Machine-learning estimates, not calculations

- Te(10-10) (P3121)/ScVO4(100) (I41/amd) interface: ML-r²SCAN+rVV10 ideal work of separation 0.32 J/m^2